crystal & space group & theory & bandwidth of the spin-wave dispersion [meV] \\
\hline
vanadium nickel bromide VNi3Br2 & Imma, orthorhombic & ML-r2SCAN & 222 \\